Surrogate-model predictions

We ran ML-estimated HSE06 on As on B's site next to interstitial Ni in cubic BAs (F-43m) and found that its binding energy (positive if they attract) (As_B(0) + Ni_i(0) → As_B–Ni_i(0)) is 0.35 eV. When Ge replacing a Si atom paired with a Mo atom occupying a C site in 4H-SiC is calculated with ML-estimated HSE06, the binding energy of the neutral pair is 0.12 eV. When a single F atom replacing N and C at a site normally held by N side by side in wurtzite GaN is calculated with surrogate HSE06, the reaction energy gain for C_N(-1) + F_N(0) → C_N–F_N(-1) is 0.42 eV. We ran ML-HSE06 on Be on Ga's site next to interstitial Li in CuAu-I ordered InGaAs2 (P-4m2) (an ordered alloy) and found that its Fermi-level-dependent binding energy at the valence band's top is 0.33 eV. We ran ML-estimated HSE06 on the La_Zr substitutional defect and substitutional P on the O site on neighbouring sites in monoclinic ZrO2 (P21/c) and found that its binding energy (positive if they attract) (La_Zr(-1) + P_O(+1) → La_Zr–P_O(0)) is 0.73 eV. When the Cl_O-S_O pair in alpha-Al2O3 (R-3c) is calculated with ML-estimated HSE06, the association energy for Cl_O(+1) + S_O(+4) → Cl_O–S_O(+5) is -0.69 eV. When the C_B-P_N complex in zinc-blende BN is calculated with surrogate HSE06, the stabilization energy of the pair in C_B(+1) + P_N(0) → C_B–P_N(+1) is 0.72 eV. When the 1NN complex of one Mo atom in place of a host Ge atom with the P_O substitutional defect in quartz-type GeO2 is calculated with ML-predicted HSE06, the binding energy associated with Mo_Ge(+2) + P_O(+1) → Mo_Ge–P_O(+3) is -0.41 eV.